- Hf$_2$V$_3$Co in P6$_3$/mmc, No. 194: ML-DFT (r2SCAN) modulus of rigidity 61 GPa
- amorphous SiO$_2$/HfO$_2$ with a mixed-oxide dipole layer (50% Ho, 50% W): ML-DFT (r2SCAN) (remark: a learned potential made the glass; this method failed a lab check; the HfO2 is largely crystalline) gate threshold voltage shift -0.187 V
- crystalline ZrN/a-HfSiO$_4$ interface, interfacial oxygen 2 nm⁻²: ML-DFT (r2SCAN) (remark: a learned potential made the glass) unrelaxed work of separation 2.62 J/m2
- non-crystalline ZrLaGaO$_x$ (Zr:La:Ga = 47:30:23): ML-r2SCAN with HSE06's shift (remark: a learned potential made the glass; this method failed a lab check) predicted Tauc optical gap 5.21 eV
- NaSbO$_3$/Ca$_{0.5}$Pb$_{0.5}$Zr$_{0.5}$Hf$_{0.5}$O$_3$ on Ba$_{0.5}$Ca$_{0.5}$Zr$_{0.75}$Ti$_{0.25}$O$_3$(001): an ML model of a dielectric-dependent hybrid + spin-orbit coupling (remark: this method failed a lab check) E$_c$(Ca$_{0.5}$Pb$_{0.5}$Zr$_{0.5}$Hf$_{0.5}$O$_3$) - E$_c$(NaSbO$_3$) 3.16 eV
- In$_{0.1875}$Al$_{0.8125}$Sb/In$_{0.4375}$Ga$_{0.5625}$Sb on In$_{0.5625}$Al$_{0.4375}$As(001): ML-HSE06 + spin-orbit coupling (remark: this method failed a lab check) E$_c$(In$_{0.4375}$Ga$_{0.5625}$Sb) - E$_c$(In$_{0.1875}$Al$_{0.8125}$Sb) -0.21 eV
- amorphous In44Zn31Te25 oxide: ML-r2SCAN+rVV10 (remark: a learned potential made the glass) formation energy E$_f$ -1.62 eV atom⁻¹
- AlSb/Al$_{0.75}$Ga$_{0.25}$Sb on GaSb(110): ML-HSE06 + spin-orbit coupling (remark: this method failed a lab check) E$_v$(AlSb) - E$_v$(Al$_{0.75}$Ga$_{0.25}$Sb) -0.11 eV
- Ir$_5$Al$_3$ in P4/mmm, No. 123, (001) surface plane: ML-DFT (r2SCAN) surface energy σ 2.42 J/m2
- ScLu3Si4 in P1: ML-DFT (r2SCAN) modulus of rigidity 71 GPa
- SrNdAlGeO$_6$ in R3, No. 146: ML-DFT (r2SCAN) static dielectric constant 20.6
- Ge$_6$Te$_3$P$_2$ in R-3m, No. 166: ML-DFT (r2SCAN) modulus of rigidity 27.3 GPa